Surrogate-model predictions

## o-hafnium oxide (space group Pca21, No. 29), defect pair of Lu incorporated on the Hf sublattice and B incorporated on the Hf sublattice (Lu_Hf–B_Hf)
estimated HSE results
binding energy of the complex (Fermi level at the host's own trapped hole's level, positive means attraction): 0.98 eV

## 4H-SiC (space group P63mc), interstitial Cl next to interstitial H
estimated HSE results
binding energy of the complex (Fermi energy at mid-gap, positive means attraction): 1.08 eV